These calculated values have been blurred a little, so none is exact.

Next is silicon diffusing interstitially in rhombohedral YOF (R3̄m, q = 0) (remark: In r2SCAN a form with the displaced host atom further from the guest, or the host further rearranged, lies up to 0.4 eV below the lowest compact form; In r2SCAN the search met a form with two or more host atoms on other elements' sites, 1.7 eV under the path's top), where approximate r²SCAN puts the upper-bound estimate of the three-dimensional migration energy barrier at 1.28 eV.
What does approximate r²SCAN give for the upper-bound estimate of the three-dimensional migration energy barrier of Ge migration by the vacancy mechanism in TiO2 (P42/mnm, rutile, on Ti's site, paired with a vacancy of Ti, charge -4)? about 2.45 eV.
For the upper-bound estimate of the three-dimensional migration energy barrier for vacancy-assisted diffusion of substitutional hafnium on titanium sites in rutile TiO₂ (P4₂/mnm, q = -4), the approximate r²SCAN value is 3.1 eV.
Approximate r²SCAN upper limit of the migration energy within the (0 1 0) plane for Nb migration by the vacancy mechanism in HfO2 (Pca21, polar orthorhombic, on Hf's site, paired with a vacancy of Hf, charge -3) (remark: The r2SCAN search in the smaller supercell gave a path whose top lies 0.3 eV above this path's highest saddle in that same cell): about 3.1 eV.
The predicted upper-bound estimate of the three-dimensional migration energy barrier for As migration by the interstitial mechanism in HfO2 (P21/c, monoclinic, charge -1), using approximate r²SCAN, is about 2.5 eV.
With exchange and correlation described by approximate r²SCAN, the upper limit of the migration energy within the (0 0 1) plane for hafnium diffusing interstitially in ordered crystalline InGaZnO₄ (P2/m, q = +4) (remark: In r2SCAN a form with the displaced host atom further from the guest, or the host further rearranged, lies up to 0.9 eV below the lowest compact form) is about 1.95 eV.
In this work, the upper-bound estimate of the three-dimensional migration energy barrier for He migration by the interstitial mechanism in HfO2 (Pca21, polar orthorhombic, charge 0) at the approximate r²SCAN level is about 2.28 eV.
For the upper-bound estimate of the three-dimensional migration energy barrier of zinc diffusing interstitially in monoclinic ZrO₂ (P2₁/c, q = 0), approximate r²SCAN yields about 2.67 eV.
If you need the upper-bound estimate of the three-dimensional migration energy barrier for W migration by the interstitial mechanism in GaN (P63mc, wurtzite, charge +3, unpaired electrons: 1), approximate r²SCAN gives 1.8 eV.
As for nitrogen diffusing interstitially in rhombohedral YOF (R3̄m, q = -3) (remark: In r2SCAN a form with the displaced host atom further from the guest, or the host further rearranged, lies up to 0.5 eV below the lowest compact form; In r2SCAN the search met a form with two or more host atoms on other elements' sites, 1.3 eV under the path's top), the upper-bound estimate of the three-dimensional migration energy barrier with approximate r²SCAN comes out at 2.8 eV.
The upper limit of the migration energy within the (1 0 0) plane obtained with approximate r²SCAN for Ta migration by the interstitial mechanism in Ga2O3 (C2/m, β-phase, charge +3) (remark: In r2SCAN a form with the displaced host atom further from the guest, or the host further rearranged, lies up to 0.5 eV below the lowest compact form) is about 2.10 eV.
Result for vacancy-assisted diffusion of substitutional fluorine on nitrogen sites in WC-type TaN (P6̄m2), approximate r²SCAN level, upper-bound estimate of the three-dimensional migration energy barrier: 5.92 eV.
